Rough figures, taken from calculations and perturbed at random.

The binding energy (positive if they attract) (Fermi level at the conduction band's bottom) that approximate hybrid DFT (HSE06) assigns to the N_O–Zn_Cu center in cuprite Cu2O is 0.24 eV.
Checked the approximate hybrid DFT (HSE06) binding energy (positive if they attract) (Fermi level at mid-gap) for Lu on Hf's site next to Si on Hf's site in monoclinic HfO2 (P21/c) and got about 0.3 eV.
In approximate DFT (r2SCAN), the binding energy (positive if they attract) (Cd_Ga(-1) + Zn_Ga(-1) → Cd_Ga–Zn_Ga(-2)) associated with the Cd_Ga–Zn_Ga center in zincblende GaP is about -0.17 eV.
Going by approximate hybrid DFT (HSE06), the binding energy (positive if they attract) (Fermi level at the conduction band's bottom) for Mg on Zr's site next to Y on Zr's site in monoclinic ZrO2 (P21/c) should be -0.4 eV.
In the case of the Ca_Ga–P_N center in wurtzite GaN (P63mc, hexagonal) (remark: Ca_Ga–P_N can rearrange into a lower defect), the binding energy (positive if they attract) (Ca_Ga(0) + P_N(+1) → Ca_Ga–P_N(+1)) from approximate DFT (r2SCAN) is 1.0 eV.
The approximate DFT (r2SCAN) number for the binding energy (positive if they attract) (N_O(+2) + Sc_Hf(-1) → N_O–Sc_Hf(+1)) of the N_O–Sc_Hf center in polar orthorhombic HfO2 (Pca21, orthorhombic) is 1.08 eV.
For Cl on O's site next to Zr on Al's site in α-Al2O3 (R-3c) (remark: Cl_O–Zr_Al(-2) has rearranged away from the named sites; the host may rearrange around Cl_O–Zr_Al(-2); the host may rearrange around Cl_O(-1)), the approximate PBE0 binding energy (positive if they attract) (Cl_O(-1) + Zr_Al(-1) → Cl_O–Zr_Al(-2)) is about 1.57 eV.
For the Hf_Ge–Va_O center in hexagonal GeO2, the binding energy (positive if they attract) (Hf_Ge(0) + v_O(0) → Hf_Ge–v_O(0)) at the approximate DFT (r2SCAN) level of theory is -0.59 eV.
Here the binding energy (positive if they attract) (Si_Ga(+1) + v_In(0) → Si_Ga–v_In(+1)) for the Si_Ga–Va_In center in monoclinic InGaZnO4 (P2/m, monoclinic, ordered alloy) (remark: Si_Ga–v_In(+1) can rearrange into a lower defect; the host may rearrange around Si_Ga–v_In(+1); Si_Ga–v_In can rearrange into a lower defect; the host may rearrange around v_In(0)) is given by approximate PBE0 as about 0.18 eV.
Estimated binding energy (positive if they attract) (Fermi level at the conduction band's bottom) for the N_O–Zn_Ga center in monoclinic InGaZnO4 (P2/m, monoclinic, ordered alloy) (approximate hybrid DFT (HSE06)): about -0.7 eV.
Approximate PBE0 predicts the binding energy (positive if they attract) (Al_Zn(+1) + Ga_Zn(+1) → Al_Zn–Ga_Zn(+2)) for Al on Zn's site next to Ga on Zn's site in wurtzite ZnO (P63mc) to be about -0.4 eV.
For reference, the approximate hybrid DFT (HSE06) binding energy (positive if they attract) (Fermi level at mid-gap) for the Sc_Zr–H_i center in baddeleyite (ZrO2) is 0.27 eV.
Method: approximate hybrid DFT (HSE06); property: binding energy (positive if they attract) (Mg_Si(-2) + Mg_Si(-2) → Mg_Si–Mg_Si(-4)); structure: the Mg_Si–Mg_Si center in α-quartz SiO2 (remark: Mg_Si–Mg_Si(-4) may not be converged; Mg_Si–Mg_Si can rearrange into a lower defect); value: about -2.60 eV.
For the Al_Ga–Sn_Ga center in monoclinic Ga2O3, the binding energy (positive if they attract) (Fermi level at the host's own trapped hole's level) expected from approximate hybrid DFT (HSE06) is -0.1 eV.
Based on approximate hybrid DFT (HSE06), the binding energy (positive if they attract) (Fermi level at mid-gap) for the H_i–H_i center in zincblende InP is estimated at 0.67 eV.
